Approximate values from a learned model for materials that may not exist.

## amorphous Si80Ca11La9 oxide
ML-DFT-r2SCAN results
remark: a learned potential made the glass
static dielectric constant: 6.23

## amorphous tantalum tellurium oxide (Te/(Ta+Te) = 0.11)
ML-DFT-r2SCAN results
remark: a learned potential made the glass
static dielectric constant: 19.5

## amorphous SiBaOx (Si:Ba = 58:42)
ML-DFT-r2SCAN results
remark: a learned potential made the glass
static dielectric constant: 9.5

## amorphous HfAlNbKOx (Hf:Al:Nb:K = 52:22:19:7)
ML-DFT-r2SCAN results
remark: a learned potential made the glass
static dielectric constant: 16.4

## amorphous ZnGeGaAlOx (Zn:Ge:Ga:Al = 51:26:15:8)
ML-DFT-r2SCAN results
remark: a learned potential made the glass
static dielectric constant: 10.9

## amorphous Zn58Sn16B14In12 oxide
ML-DFT-r2SCAN results
remark: a learned potential made the glass
static dielectric constant: 13.0

## amorphous Si56B30Zr9Al5 oxynitride with 43% N
ML-DFT-r2SCAN results
remark: a learned potential made the glass
static dielectric constant: 6.60

## amorphous HfSiScOx (Hf:Si:Sc = 65:24:11)
ML-DFT-r2SCAN results
remark: a learned potential made the glass
static dielectric constant: 14.3